Source of all values: a machine-learned model estimating the named method's output, not calculations or measurements. Some random noise has been added.

The minimum segregation energy (interface minus semiconductor interior, at the most favourable site) that ML-r2SCAN assigns to an extra aluminum atom between lattice sites sitting between the MoNi3 (relaxed from COD 1522820) film and the Si(110) surface (remark: an idealized interface) is about -2.8 eV.
Turning to a substitutional germanium atom in the interfacial region of a-Y0.8Al0.2O1.5/Si(100) (remark: an idealized interface; a learned potential made the glass), the ML-r2SCAN bulk-to-interface segregation energy amounts to about 0.2 eV.
Entry for the Ni_i defect at the buried interface of Mo-covered Ge(110) (remark: an idealized interface): ML-r2SCAN interfacial segregation energy = -1.99 eV.
We report the ML-r2SCAN segregation energy (best interface site versus semiconductor bulk, negative values favour pile-up) for arsenic on the Si sublattice at the interface of SiGe(110) with an overlayer of Pt3Si (remark: an idealized interface) as -0.79 eV.
Question: For the tellurium-on-Si substitution at the interface of SiGe(110) with an overlayer of Li (remark: an idealized interface), what is the bulk-to-interface transfer energy (dopant energy at the best interface site minus that in the semiconductor) in ML-r2SCAN? Answer: about -2.6 eV.
In the ML-r2SCAN description of tin on a host lattice site located at the Si(111)/LaGe (relaxed from COD 7222537) boundary (remark: an idealized interface), the segregation energy is -0.5 eV.
Estimated segregation energy (final minus initial energy as the dopant leaves the semiconductor interior for the best interface site) for an interstitial manganese atom at the interface of Si(111) with an overlayer of Ti3Rh5 (remark: an idealized interface) (ML-r2SCAN): -1.0 eV.
With ML-r2SCAN, the segregation energy (final minus initial energy as the dopant leaves the semiconductor interior for the best interface site) for an extra aluminum atom between lattice sites located at the Si(110)/PdSn4 boundary (remark: an idealized interface) is -2.86 eV.
Applied to a single zinc interstitial at the plane of contact between ScB2 and SiGe(100) (remark: an idealized interface), ML-r2SCAN gives the segregation energy per dopant atom as -1.61 eV.
The table lists the ML-r2SCAN segregation energy for the Co_i defect at the interface between Ir and Si(100) (remark: an idealized interface) as -2.16 eV.
